Estimates for ideal, clean interfaces

## Cmcm CaSO4(010) on P43212 Y2Ge2O7(001)
ML-r2SCAN+rVV10 results
work of separation: 1.03 J/m²

## Fm-3m CaTe(100) grown on Fm-3m KCl(100)
ML-r2SCAN+rVV10 results
work of separation: 0.53 J/m²

## Im-3m Cr(110) grown on Fm-3m Rh2P(100)
ML-r2SCAN+rVV10 results
work of separation: 5.22 J/m²

## Pt(111) on a C-terminated antiperovskite-type Ti3AlC(001) substrate
ML-r2SCAN+rVV10 results
remark: this method has passed no lab check, and failed one on pairs that react
work of separation: 4.73 J/m²